Surrogate-model predictions

hexagonal Zr(10-10) covered by cubic LuRh2(100) | surrogate r²SCAN+rVV10 | work of separation 4.73 J/m²
SiO2(100) [P4_12_12] covered by rhombohedral NaTlO2(10-14) | surrogate r²SCAN+rVV10 | work of separation 2.04 J/m²
Fm-3m PbSe(100) on Fm-3m ZrO2(111) | surrogate r²SCAN+rVV10 | work of separation 0.49 J/m²
orthorhombic PdGe(101) covered by tetragonal TaO2(110) | surrogate r²SCAN+rVV10 | work of separation 1.32 J/m²
AlB2-type YSi2(10-10) covered by cubic ScS(100) | surrogate r²SCAN+rVV10 | work of separation 1.09 J/m²
Pnnm RuSb2(110) on R-3m RbTbSe2(10-14) | surrogate r²SCAN+rVV10 | work of separation 0.43 J/m²
orthorhombic ThSe2(001) covered by B2 YAg(111) | surrogate r²SCAN+rVV10 (remark: this method failed a lab check: work of separation) | work of separation 1.64 J/m²
zinc-blende ZnTe(100) covered by rhombohedral CuGaO2(01-12) | surrogate r²SCAN+rVV10 | work of separation 0.72 J/m²